Q: What does ML-DD-RSH-CAM give for the point defect Sb_Si in Na₄SiSb₂Te [No. 121] (remark: further charges may be stable)?
A: The (1+/0) defect level above the top of the valence band is 0.95 eV.

Task: estimate the ML-r2SCAN+rVV10 result for CsI3 [Pnma].
Answer: formation energy per atom -0.93 eV per atom